# Predictions of a model fitted to DFT for known or invented materials

compound; symmetry; system; functional; remark; result
In2AsP(001) with a HfOs overlayer; -; -; ML-DFT-r2SCAN; -; interfacial energy σ 0.61 J m-2
Ni with Mn in solid solution (550 K); -; -; ML-DFT-r2SCAN; -; GB segregation free energy -0.21 eV
Pt(001) deposited on MnP-type NiGe(111); -; -; ML-r²SCAN+rVV10; this method failed a lab check; work of separation W_sep 3.72 J m-2
(11-20)-oriented hexagonal AlMo4N5 surface; P63/mmc, no. 194; -; ML-DFT-r2SCAN; -; surface formation energy 2.33 J m-2
Au3Pt3In2Si; P-62m; -; ML-DFT-r2SCAN; -; bulk modulus K 153 GPa
monoclinic HfU4Al2Mo2; C2/m, no. 12; -; ML-DFT-r2SCAN; -; estimated bandgap 0.00 eV
Pd(001) deposited on anti-CdI2-type Ta2C(01−11); -; -; ML-r²SCAN+rVV10; this method failed a lab check; work of separation W_sep 4.57 J m-2
Al with Zr in solid solution (700 K); -; -; ML-DFT-r2SCAN; -; GB segregation free energy -0.43 eV
(101)-oriented tetragonal ScNi4Zn8 surface; I4/mmm, no. 139; -; ML-DFT-r2SCAN; -; surface formation energy 1.54 J m-2
ScGa3 on c-BN(001); -; -; ML-r²SCAN with HSE06 band edges; this method failed a lab check; barrier height ΦBn 3.11 eV
orthorhombic BaYb2NiO5; I222, no. 23; -; ML-r²SCAN+U and HSE06; -; total (electronic + ionic) dielectric constant 19.2
Ag(111) deposited on monazite-type LaPO4(010); -; -; ML-r²SCAN+rVV10; this method failed a lab check; work of separation W_sep 0.49 J m-2
4H-SiC(000-1) with a Pd2Ge overlayer; -; -; ML-DFT-r2SCAN; -; interfacial energy σ 1.54 J m-2
Zr3P; Cmcm; -; ML-DFT-r2SCAN; -; bulk modulus K 124 GPa
trigonal TlCaIO6; P-31c, no. 163; -; ML-DFT-r2SCAN; -; bulk modulus K 98 GPa
orthorhombic CsLi7(P2O7)2; Fmmm, no. 69; -; ML-DFT-r2SCAN; -; estimated bandgap 6.13 eV
BaMn3Ge2; P63/mmc; -; ML-DFT-r2SCAN; -; intraband plasma frequency 2.85 eV
LiSm2YTe5; C2/c; (100) surface, from the bulk band edges; ML-r²SCAN+rVV10; 4f levels left out; E_vac − E_VBM 5.19 eV
BeTe(110) with a ZrOs overlayer; -; -; ML-DFT-r2SCAN; -; interfacial energy σ 0.71 J m-2
K(110) deposited on Al2O3(100) (β-gallia type); -; -; ML-r²SCAN+rVV10 with HSE06 band edges; -; barrier height ΦBn 0.93 eV
amorphous HfO2-La2O3-Y2O3 (molar ratio 71.8:19.2:9); -; -; ML-r²SCAN+rVV10; a learned potential made the glass; modulus of elasticity in tension 115 GPa
CoAuZn5; P4/mmm; -; ML-DFT-HSE06; -; estimated bandgap 0.00 eV
Mo(110) deposited on orthorhombic perovskite-type LaInO3(010); -; -; ML-r²SCAN+rVV10 with HSE06 band edges; -; barrier height ΦBn 1.09 eV
Ag3Au4; I4/mmm; -; ML-DFT-r2SCAN; -; estimated bandgap 0.00 eV
tetragonal Na3InBi2; I-42d, no. 122; -; ML-r²SCAN+rVV10; -; bulk modulus K 23.4 GPa
a-Ba0.9La0.1O1.1 gate dielectric on GaN; -; -; ML-r²SCAN with hybrid band edges; "a learned potential made the glass; this method failed a lab check"; conduction band discontinuity (Ba0.9La0.1O1.1 relative to GaN) 0.82 eV
Si0.6875Ge0.1875Sn0.125–Si0.5Ge0.40625Sn0.09375 heterointerface on Si0.375Ge0.625(001); -; -; ML-HSE06 + SOC; this method failed a lab check; conduction band offset (Si0.5Ge0.40625Sn0.09375 relative to Si0.6875Ge0.1875Sn0.125) 0.10 eV
monoclinic Zr4Sb2O13; C2, no. 5; -; ML-DFT-r2SCAN; -; bulk modulus K 185 GPa
hexagonal La; P63/mmc, no. 194; dilute Ag impurity; ML-DFT-r2SCAN; -; solution energy E_sol (elemental solute reference) -0.03 eV
rhombohedral KAl3(SeO4)2(OH)6; R-3m, no. 166; -; ML-DFT-r2SCAN; -; high-frequency dielectric constant 2.64
single-layer SnSe supported on Pt3Sn(111); -; -; ML-r²SCAN+rVV10; -; unrelaxed separation energy per unit area 1.59 J m-2
GaAs0.625P0.375/GaAs0.75Sb0.25 on GaAs(001); -; -; ML-HSE06 + SOC; this method failed a lab check; conduction band offset (GaAs0.75Sb0.25 relative to GaAs0.625P0.375) -0.18 eV